Machine-learning estimates, not calculations

crystal, symmetry, case, functional, remark, result
4H-SiC, -, Sn-Sb pair (SnC–SbC), ML-HSE, -, binding energy (positive if they attract) (Sb_C(+1) + Sn_C(+1) → Sb_C–Sn_C(+2)) -0.43 eV
ferroelectric orthorhombic HfO₂, -, P-Fe pair (PHf–FeHf), ML-estimated HSE, -, binding energy (positive if they attract) (between neutral defects) 3.52 eV
Si, -, Cr-Sb pair (Crᵢ–Sb_Si), estimated HSE, -, binding energy (positive if they attract) (Fermi level at mid-gap) -0.36 eV
2H-WS2, P63/mmc, F on S's site next to interstitial Be, ML-HSE, -, binding energy (positive if they attract) (F_S(0) + Be_i(+1) → F_S–Be_i(+1)) 1.33 eV
ZrSiO4, I41/amd, "vanadium migration by the interstitial mechanism, zircon-type, charge +1", ML-predicted r²SCAN, -, migration barrier 0.72 eV
alpha-quartz SiO2, P3221, P on Si's site next to Te on O's site, estimated HSE, -, binding energy (positive if they attract) (Fermi level at the conduction band's bottom) 1.61 eV
2H-MoS₂, P6₃/mmc, Cu-W pair (Cuᵢ–W_Mo), ML-HSE, -, binding energy (positive if they attract) (W_Mo(0) + Cu_i(0) → W_Mo–Cu_i(0)) 0 eV
GaAs, F-43m, "F migration by the vacancy mechanism, zinc-blende, on As's site, paired with a vacancy of As, charge +3", surrogate r²SCAN, -, migration barrier 2.14 eV
GaN, -, Zr-Ti pair (ZrGa–TiGa), ML-estimated HSE, -, binding energy (positive if they attract) (Ti_Ga(0) + Zr_Ga(+1) → Ti_Ga–Zr_Ga(+1)) 0.18 eV
ZnSe, -, Sb-C pair (SbZn–CZn), surrogate HSE, shallow levels aren't counted, transition level above valence band (0/-1) 1.83 eV
hexagonal La₂O₃, P3̄m1, "Pdᵢ migration, +2 charge state", ML-predicted r²SCAN, -, migration barrier 1.52 eV
β-Si3N4, P63/m, Ge on Si's site next to Y on Si's site, estimated HSE, shallow levels aren't counted, transition level above valence band (0/-1) 0.93 eV
corundum (Al₂O₃), -, Mn-Y pair (Mnᵢ–Y_Al), ML-predicted HSE, -, binding energy (positive if they attract) (Y_Al(0) + Mn_i(+4) → Y_Al–Mn_i(+4)) 0.22 eV
AlN, -, Si-P pair (SiN–PN), estimated HSE, -, binding energy (positive if they attract) (Fermi level at mid-gap) 0.2 eV
bixbyite Y₂O₃, -, Cd-C pair (CdY–CY), ML-predicted HSE, shallow levels aren't counted, transition level above valence band (+4/+3) 0.06 eV
orthorhombic YF₃, Pnma, "Biᵢ migration, -1 charge state", estimated r²SCAN, -, migration barrier 0.83 eV